At the ML-r2SCAN meta-GGA level, V dissolved in Co (hcp) at 700 K shows a ΔG_seg at grain boundaries of -0.2 eV.
At the ML-r2SCAN meta-GGA level, the Tl impurity in Al at T = 700 K shows a ΔG_seg at grain boundaries of -0.7 eV.
At the ML-r2SCAN meta-GGA level, the La impurity in Ru at T = 500 K shows a ΔG_seg at grain boundaries of -1.6 eV.
According to ML-r2SCAN meta-GGA, Y in Ag at 750 K has a ΔG_seg at grain boundaries of -0.4 eV.
According to ML-r2SCAN meta-GGA, the N impurity in W at T = 600 K has a ΔG_seg at grain boundaries of -2.8 eV.
According to ML-r2SCAN meta-GGA, the Mn impurity in Rh at T = 700 K has a ΔG_seg at grain boundaries of -0.1 eV.
At the ML-r2SCAN meta-GGA level, the Sn impurity in Ru at T = 600 K shows a ΔG_seg at grain boundaries of -0.7 eV.
According to ML-r2SCAN meta-GGA, the Na impurity in Ag at T = 550 K has a ΔG_seg at grain boundaries of -0.3 eV.